At the ML-r²SCAN level, SrTa4Ge3 (No. 123) shows an elastic constant (C12) of 105 GPa. According to ML-r²SCAN, Al2SeSF2 (P4mm) has an isochoric specific heat at 298 K of 0.615 J/(g K). At the ML-r2SCAN+rVV10 level, SnGe8S12 (P312) shows a cohesive energy with spin-orbit coupling of 3.71 eV/atom. At the ML-r²SCAN level, La2Mn3PtAs4 (No. 115) shows a universal anisotropy index of 0.35.